Al0.75Ga0.25As0.6875Sb0.3125/Al0.25Ga0.75P on AlSb(001) / ML-HSE06 + spin-orbit coupling (remark: this method failed a lab check) / CBO (Al$_{0.25}$Ga$_{0.75}$P − Al$_{0.75}$Ga$_{0.25}$As$_{0.6875}$Sb$_{0.3125}$): -0.54 eV
ZnSe/ZnTe on GaAs(001) / ML-HSE06 + spin-orbit coupling (remark: this method failed a lab check) / CBO (ZnTe − ZnSe): 0.55 eV
InAlAs (In content 37.5%)/Al$_{0.75}$Ga$_{0.25}$As$_{0.8125}$P$_{0.1875}$ heterojunction, (001) orientation, at the in-plane lattice constant of GaAs / ML-HSE06 + spin-orbit coupling (remark: this method failed a lab check) / CBO (Al$_{0.75}$Ga$_{0.25}$As$_{0.8125}$P$_{0.1875}$ − In$_{0.375}$Al$_{0.625}$As): -0.08 eV
Si$_{0.8125}$Ge$_{0.125}$Sn$_{0.0625}$/ZnSeTe (Te content 50%) heterojunction, (001) orientation, at the in-plane lattice constant of ZnSe / ML-HSE06 + spin-orbit coupling (remark: this method failed a lab check) / CBO (ZnSe$_{0.5}$Te$_{0.5}$ − Si$_{0.8125}$Ge$_{0.125}$Sn$_{0.0625}$): 0.62 eV
InGaAs (In content 25%)/InAlAs (In content 62.5%) heterojunction, (001) orientation, at the in-plane lattice constant of GaAs / ML-HSE06 + spin-orbit coupling (remark: this method failed a lab check) / CBO (In$_{0.625}$Al$_{0.375}$As − In$_{0.25}$Ga$_{0.75}$As): 0.19 eV
SiGe (Ge content 90.625%)/Si heterojunction, (001) orientation, at the in-plane lattice constant of GaAs / ML-HSE06 + spin-orbit coupling (remark: this method failed a lab check) / CBO (Si − Si$_{0.09375}$Ge$_{0.90625}$): -0.72 eV
InAlAs (In content 56.25%)/InAlAs (In content 50%) heterojunction, (001) orientation, at the in-plane lattice constant of GaSb / ML-HSE06 + spin-orbit coupling (remark: this method failed a lab check) / CBO (In$_{0.5}$Al$_{0.5}$As − In$_{0.5625}$Al$_{0.4375}$As): 0.08 eV
InGaN (In content 18.75%)/CdZnO (Cd content 25%) heterojunction, (10$\bar{1}$0) orientation, at the in-plane lattice constant of Cd$_{0.0625}$Zn$_{0.9375}$O / ML-HSE06 + spin-orbit coupling (remark: this method failed a lab check) / CBO (Cd$_{0.25}$Zn$_{0.75}$O − In$_{0.1875}$Ga$_{0.8125}$N): -0.35 eV